# Surrogate-model predictions for possibly hypothetical materials (not first-principles results)

Hf2Zr2WO11 [P321, #150]
functional: ML-r²SCAN+rVV10
shear modulus: 72 GPa

Sc2TaRh5B2 [P4/m, #83]
functional: ML-DFT-r2SCAN
shear modulus: 99 GPa